Calculated results with some random noise added

Se on Si's site in silicon was studied in approximate HSE06, where its location of ε(+1/0) above the valence band edge equals 1.15 eV.

The 1NN complex of a vacancy on the O sublattice with the Y-on-Zr substitution in Hf0.5Zr0.5O2 in hafnia's polar orthorhombic form, with Hf and Zr in alternate (001) planes was studied in approximate HSE06, where its binding energy (positive if they attract) (Y_Zr(-1) + v_O(0) → Y_Zr–v_O(-1)) equals -0.57 eV.

Within approximate HSE06, one Sc atom in place of a host Hf atom immediately neighbouring the Cu_i defect in baddeleyite-type HfO2 is found to have a binding energy of the complex formed via Sc_Hf(-1) + Cu_i(+2) → Sc_Hf–Cu_i(+1) of 0.69 eV.

Within approximate r2SCAN, migration of interstitial Ti in SiC in P63mc (4H, charge +2, unpaired electrons: 2) is found to have a hopping barrier for long-range diffusion (within the (0 0 1) plane) of 3.38 eV.

A nearest-neighbor pair of substitutional Mg on the Si sublattice and As substituting for Si in α-quartz SiO2 was studied in approximate HSE06, where its location of ε(0/-1) above the valence band edge equals 2.11 eV.

Within approximate r2SCAN, vacancy-mediated B_Ga (V_Ga partner), q = -3 in β-Ga2O3 is found to have a long-range migration barrier (along [0 1 0]) of 1.88 eV.